Estimated by a model fitted to DFT

F-43m InP(110) on P-43n Ag3PO4(110) was studied in ML-r²SCAN+rVV10, where its work per unit area to separate the interface into two free surfaces equals 1.17 J/m².

Hf(10-10) on TiSi(210) was studied in ML-r²SCAN+rVV10, where its work per unit area to separate the interface into two free surfaces equals 3.9 J/m².

Within ML-r²SCAN+rVV10, AgSbF6(100) on PbBrF(001) is found to have a work per unit area to separate the interface into two free surfaces of 0.38 J/m².

Within ML-r²SCAN+rVV10, Fm-3m Ca(111) on P-3m1 La2O3(0001) (remark: this method failed a lab check: work of separation) is found to have a work per unit area to separate the interface into two free surfaces of 1.36 J/m².